Machine-learning estimates, not calculations

1. ZnS in F-43m, Sb migration by the interstitial mechanism, zinc-blende, charge +3: ML-estimated r2SCAN kinetic barrier to long-range diffusion 1.21 eV
2. alpha-Al2O3 in R-3c, first-neighbour pair formed by Se occupying one O site and Zr at a site normally held by Al: surrogate HSE06 binding energy of the 0 complex 0.37 eV
3. wurtzite BeO, C at a site normally held by O directly beside substitutional B on the Be site: estimated HSE06 fixed-charge binding energy (q = +2) 0.66 eV
4. diamond-cubic Ge in Fd-3m, Te on Ge's site next to interstitial Li: ML-HSE06 neutral-state association energy 0.06 eV